Note: every value here is a machine-learned estimate of the named method's result; none was calculated or measured. Some random noise has been added.

In the case of the (Bi_Ge–O_i) defect complex in zinc-blende SiGe (F-43m, chemically ordered alloy), the pairing energy (neutral defects, energy released on pairing) from ML-estimated HSE is 0.81 eV.
We consider an extra S atom on the monolayer in the first coordination shell of S substituting for Mo in monolayer MoTe2, for which the ML-estimated HSE complex binding energy (sum of the two neutral formation energies minus that of the neutral pair) is 1.16 eV.
For a system consisting of the complex formed by a vacancy on the O sublattice and an interstitial Cu atom in alpha-quartz silica (P3₂21, trigonal), the ML-estimated HSE binding energy E_b (positive means attraction) for neutral pair from neutral constituents is 2.8 eV.
Property: work of adhesion (energy per area to part the interface into relaxed surfaces, leaving the impurity where the energy is lower); system: the interface between Ru(0001) and B-terminated VB2(0001) containing 1/3 ML of C (remark: this method has passed no lab check, and failed one on pairs that react); ML-estimated r2SCAN+rVV10 value: about 3.68 J m-2.
For Cr on Ge's site next to interstitial Hf in diamond-cubic Ge (Fd-3m), the binding energy (positive if they attract) (between neutral defects) expected from ML-estimated HSE is 2.4 eV.
With exchange and correlation described by ML-estimated HSE, the incremental interstitial binding energy for Si containing an interstitial Zr atom attached to a monovacancy with one Bi substituted in its first shell (remark: all defects neutral) is 3.3 eV.
In the ML-estimated HSE description of the nearest-neighbour pair of the Ru_W substitutional defect and the Fe adatom in monolayer WSe2, the binding energy (cost of moving the two defects far apart, all species neutral) is about 2.4 eV.
[ML-estimated HSE] The E$_b$ for neutral pair from neutral constituents (energy released on pairing) for Al on Ti's site next to Sb on O's site in anatase TiO2 (I41/amd) is 1.7 eV.
In ML-estimated HSE, the complex binding energy (neutral pair from neutral constituents, energy released on pairing) associated with interstitial Hf next to interstitial vanadium in zinc-blende SiGe (F-43m, an ordered alloy) is about 1.5 eV.
